Note: every value here is a machine-learned estimate of the named method's result; none was calculated or measured. Some random noise has been added.

For Ca on Si's site next to interstitial Zn in diamond cubic Si (Fd-3m), the complex binding energy (energy cost of separating the pair) for neutral defects at the ML-predicted HSE06 hybrid DFT level of theory is about 2.6 eV.
When a defect pair of a vanadium interstitial defect and Cr on the N site in orthorhombic N2 O1 Si2 (Cmc2_1) is treated with ML-predicted HSE06 hybrid DFT, the E_bind for neutral pair from neutral constituents (> 0 is attractive) is about 4.92 eV.
What does ML-predicted r2SCAN meta-GGA give for the interfacial work of separation (both surfaces relaxed, impurity retained by the one that binds it more strongly) of an overlayer of Ru(0001) on Zr-terminated CaZrO3(010) (orthorhombic perovskite type) with C at 2/3 monolayer coverage at the buried interface (remark: not checked against measurements)? about 1.4 J m⁻².
In ML-predicted HSE06 hybrid DFT, the E_b (energy cost of separating the pair) for neutral defects associated with O on As's site next to interstitial Zn in zinc-blende AlAs (F-43m) is 1.15 eV.
The ML-predicted HSE06 hybrid DFT functional places the E_bind (energy cost of separating the pair) for neutral pair from neutral constituents for Ga on W's site next to interstitial Cu in 2H-WS2 (P63/mmc) at 1.55 eV.
The entry for Li in an interstitial position neighboring Ni in an interstitial position in zincblende Si$_{0.5}$Ge$_{0.5}$ (F-43m, ordered arrangement of the alloy atoms) records the ML-predicted HSE06 hybrid DFT E$_{bind}$ (neutral pair from neutral constituents, isolated defects minus complex) as 1.0 eV.
The short answer is that the ML-predicted HSE06 hybrid DFT binding energy E_b (neutral defects, positive = bound) for Ni on Mg's site next to interstitial Fe in MgO (Fm-3m) is 3.73 eV.
The relaxed work of adhesion that ML-predicted r2SCAN+rVV10 assigns to the Cd(0001)/ZrO2(111) (baddeleyite structure) interface after the addition of Ti at a dose of 8.8e14 cm^-2 (remark: this method failed a lab check: a work of adhesion's change between two substrates) is about 2.37 J m⁻².
The ML-predicted HSE06 hybrid DFT value of the pair binding energy (neutral pair from neutral constituents, positive = bound) for the Cu-Sr pair (CuSi–SrSi) in zircon (ZrSiO4) is 1.3 eV.
Going by ML-predicted HSE06 hybrid DFT, the binding energy (positive if they attract) (between neutral defects) for a hafnium–manganese defect pair (Hf$_{i}$–Mn$_{i}$) in diamond-cubic Ge should be 1.7 eV.
The ML-predicted HSE06 hybrid DFT functional places the pair binding energy (energy cost of separating the pair) for neutral pair from neutral constituents for As_P–Co_i in ZB InP at 0.5 eV.
Using ML-predicted r2SCAN+rVV10, we find that the work of separation for Ni(001) on In2O3(110) (bixbyite structure) with Cl at 1/3 monolayer coverage where the two meet (remark: this method failed a lab check: a work of adhesion's change between two substrates) is 0.3 J m⁻².
Next is Au(111) on W2C(111) (ζ-Fe2N type) with Zr at a coverage of 0.62 ML where the two meet (remark: this method has passed no lab check, and failed one on pairs that react), where ML-predicted r2SCAN+rVV10 puts the relaxed work of separation (cost per unit area of detaching the film, with the impurity on the more favourable face) at 4.2 J m⁻².
In the case of Zn occupying one Si site placed at the Hf2Pd-on-Si(100) interface (remark: an idealized interface), the dopant segregation energy (positive if the dopant prefers the semiconductor interior to every interface site) from ML-predicted r2SCAN meta-GGA is about -1.8 eV.
For the interfacial work of separation (both surfaces relaxed, impurity retained by the one that binds it more strongly) for the Sb(0001)/LaOBr(001) (matlockite type) interface with O at 0.44 monolayer coverage (remark: not checked against measurements), the ML-predicted r2SCAN meta-GGA value is about 0.19 J m⁻².
